orthorhombic YAgSrTe3 [Pnma] was studied in ML-r2SCAN + SOC, where its CB spin splitting equals 0 meV.
Within ML-r2SCAN + SOC, CaAl2Br8 [C2/m] is found to have a CB spin splitting of 0 meV.